# Properties predicted by machine learning

crystal  space group  case  method  remark  result
Ru$_2$TiAl  P4/mmm  -  ML-DFT (r2SCAN)  -  11 component of the elastic stiffness tensor in Voigt notation 389 GPa
NaNb5O13  P21  -  ML-r2SCAN+U shifted to the HSE06 gap  -  RI at 589 nm 2.27
delafossite EuCuO$_2$  -  -  ML-DFT (r2SCAN)  -  F$_{vib}$(200 K) 31.9 meV per atom
Ru(0001)/ZnO(10-10) interface  -  -  ML-r2SCAN+rVV10  -  shortest distance across the interface 2.13 Å
Cd$_2$HfO$_4$  Pbam  -  ML-DFT (r2SCAN)  -  F$_{vib}$(50 K) 53.1 meV per atom
Cu2NiGeO5  C2/m  -  ML-r2SCAN+U and HSE06  -  electronic contribution to the polarizability 12.0 Å³ per formula unit
Lu$_2$Ta$_2$TeP$_4$SO$_{24}$  P-1  -  ML-DFT (r2SCAN)  -  non-SOC r2SCAN band gap 3.77 eV
rhombohedral Co3 Fe3 Si6 U1  No. 166  -  ML-DFT (r2SCAN)  -  ε$_2$^inter(1.5 eV) 22.2
PbSeO$_3$  R3m  -  ML-r2SCAN with spin–orbit coupling  -  r2SCAN band gap with spin-orbit coupling 3.17 eV
Y$_2$Zn  I4/mmm  -  ML-DFT (r2SCAN)  -  ε$_2$^inter(1.25 eV) 24.0
Li2CaGeSe3S  Cm  -  ML-r2SCAN+rVV10  -  ΔE to next CB 2.02 eV
V10In6Ir10Pt  C2  -  ML-DFT (r2SCAN)  -  density 12.8 g/cc
orthorhombic Bi1 Cs1 Nb2 S7  No. 26  -  ML-DFT (r2SCAN)  -  negative ratio of transverse to axial strain 0.256
tetragonal Ga1 La1 Li2 S4  No. 82  -  ML-r2SCAN shifted to the HSE06 gap  -  ordinary-ray index of refraction at a wavelength of 589 nm 2.39
YNb4C4  I4/m  -  ML-DFT (r2SCAN)  -  lowest plasma frequency ω$_p$ 3.36 eV
LaZn$_2$Fe  C222$_1$  -  ML-DFT (r2SCAN)  -  bulk-to-shear modulus ratio 2.27
Hg$_2$Al$_2$Te$_5$  C2  -  ML-r2SCAN+rVV10  -  predicted direct band gap 1.26 eV
La2SbS5  Pbam  -  ML-r2SCAN+rVV10  -  reflectivity (650 nm) 31.8 %
CaZr$_6$O$_{12}$  P-6m2  -  ML-DFT (r2SCAN)  -  max. plasma freq. 2.13 eV
Ba2CdAs2  P31c  (11-20) surface  ML-r2SCAN+rVV10  -  predicted band gap energy at the crystal face 0.78 eV
BaAlGe  P6$_3$/mmc  -  ML-DFT (r2SCAN)  -  ε$_2$^inter(1.5 eV) 9.9
CuMg$_{24}$Zn$_4$Th$_3$O$_{32}$  Immm  -  ML-r2SCAN+U  -  maximum local moment m$_{max}$ 0.56 μB
RaAu$_2$SnSe$_3$S  P1  evaluated at temperature T = 300 K  ML-r2SCAN+rVV10  -  anharmonic phonon line width in % of frequency (heat-capacity-weighted average) 3.26
Ba$_2$CrUS$_6$  C2/m  -  ML-r2SCAN with spin–orbit coupling  -  CB spin splitting 0.0 meV
Mg$_4$AlGa$_4$Cu$_3$Ir$_4$  Cm  -  ML-DFT (r2SCAN)  -  spin polarization at the Fermi level 2 %
Mg4Sn3O10  P1  -  ML-DFT (r2SCAN)  -  valence band DOS mass 10.0 mₑ
Sr2CaMg6Fe2Ni  Cmmm  -  ML-DFT (r2SCAN)  probably metallic, and in good metals electrons carry most of the heat  minimum lattice thermal conductivity κ$_{min}$ 0.634 W m-1 K-1
YGa$_2$  P6/mmm  (11-21)-oriented surface  ML-DFT (r2SCAN)  -  isotropic surface stress f (tensile positive) 1.45 N/m
Zr$_2$PdGa$_3$  P6$_3$/mmc  -  ML-DFT (r2SCAN)  -  bandwidth of hyperbolic dispersion 0.000 eV
LiBaF$_3$  Pnma  -  ML-r2SCAN+U  -  66 component of the elastic stiffness tensor in Voigt notation 33.2 GPa
SrCa$_2$MoO$_6$  R-3  -  ML-r2SCAN with spin–orbit coupling  -  CB spin-splitting coefficient α 0.0000 eV Å
TaTe$_2$  Fmm2  -  ML-r2SCAN+rVV10  -  max. plasma freq. 2.42 eV